silicon aluminum boron zirconium oxynitride glass (Al/(Si+Al+B+Zr) = 0.34, B/(Si+Al+B+Zr) = 0.2, Zr/(Si+Al+B+Zr) = 0.08, N/(N+O) = 0.58)
functional: ML-DFT (r2SCAN)
remark: a learned potential made the glass
total dielectric constant (electronic + ionic): 9

amorphous Te68La32 oxide
functional: ML-DFT (r2SCAN)
remark: a learned potential made the glass
total dielectric constant (electronic + ionic): 18